cubic Re11Zn5 (Pm-3m); ML-r2SCAN meta-GGA; incompressibility 274 GPa
amorphous Si–Mg–Y–O (21.6 at.% Si, 14.3 at.% Mg, 2.7 at.% Y and 61.5 at.% O); an ML model of a learned potential; volumetric mass density 2.74 g/cm³
VO2(IO3) (Cc), temperature: 300; ML-r2SCAN meta-GGA; mean κ_lat at 300 K with no phonon–isotope scattering (r2SCAN phonon BTE) 2.71 W m⁻¹ K⁻¹
1L SnSe supported on As (01-12); ML-r2SCAN+rVV10 with HSE06 band edges (remark: this method failed a lab check); E_c − E_F at the interface 1.02 eV
amorphous Si–Ca–Y–O (26.8 at.% Si, 5.7 at.% Ca, 3.2 at.% Y and 64.2 at.% O); ML-r2SCAN with HSE06's shift (remark: a learned potential made the glass; this method failed a lab check); predicted E_Tauc 6.70 eV
monoclinic ordered CuAlTe0.5S1.5 (C2), H(i); ML-r2SCAN with HSE06 band edges (remark: further charges may be stable); (+/0) level relative to the valence band maximum 0.92 eV
cubic Cd3SnO (Pm-3m), vacancy-mediated cadmium self-diffusion, ion charge: 2, path: the easiest; ML-r2SCAN on a learned potential's paths; E_mig 0.31 eV
monoclinic Ca9Nb3Bi6Pb2O4 (P2_1/m); ML-r2SCAN meta-GGA; predicted E_gap 0.00 eV
triclinic Nb4O7 (P-1); ML-PBEsol+U (remark: without LO-TO splitting); ω_max(Γ) 733 cm-1
CsTa4Au2 (I4/mmm); ML-r2SCAN+rVV10; predicted E_gap 0.00 eV
tetragonal Co2MoGa(112) surface (I4/mmm); ML-r2SCAN meta-GGA; surface formation energy 1.98 J/m^2
tetragonal Ti5Na4 (I4/m); ML-r2SCAN+rVV10; ΔH_f 0.25 eV per atom
tetragonal CuMg7 (I4/mmm); ML-r2SCAN meta-GGA; predicted E_gap 0.00 eV
film of Ir (001) on berlinite-structured AlPO4 (10−12); ML-r2SCAN+rVV10 with HSE06 band edges; E_c − E_F at the interface 3.45 eV
La21V5GaCu21Ni7 (Pmma); ML-r2SCAN meta-GGA; predicted E_gap 0.00 eV
Na6HfO5 (I4mm), Hf vacancy; ML-HSE06 hybrid DFT (remark: further charges may be stable); acceptor ionization energy (0/-) 1.80 eV
rhombohedral SmNb6S8 (R3); ML-r2SCAN meta-GGA; incompressibility 121 GPa
cubic GaBH4 (F-43m), V(H); ML-HSE06 hybrid DFT (remark: further charges may be stable); (+/0) level relative to the valence band maximum 2.12 eV
largely disordered MgPt on amorphous Al2O3; ML-r2SCAN meta-GGA (remark: a learned potential made the glass; this method failed a lab check); effective work function 3.98 eV
orthorhombic Hf5Ti5MnTcSb4 (Cmmm); ML-r2SCAN meta-GGA; shear elastic modulus 63 GPa
bilayer TlGeTe3; ML-r2SCAN+rVV10 (remark: this method failed a lab check); interfacial work of separation 0.318 J/m^2
a-SiO2/a-HfO2 (oxide layer: 50% Al + 50% Zr); ML-r2SCAN meta-GGA (remark: a learned potential made the glass; this method failed a lab check; the HfO2 is largely crystalline); ΔV_T 0.038 V
MgSi3ON4 (C2/m); ML-r2SCAN meta-GGA; predicted E_gap 4.50 eV
monoclinic AcWO4Cl (C2/m); ML-DD-r2SCANH with spin-orbit coupling; predicted E_gap 6.71 eV